Estimates for ideal, clean interfaces

ML-predicted r²SCAN+rVV10 gives VB(111)/Nb2Se(100) a W_sep of 2.72 J m⁻². ML-predicted r²SCAN+rVV10 gives Ba2Nb5O9(001)/PrScO3(101) (remark: this method failed a lab check: work of separation) a W_sep of 1.95 J m⁻².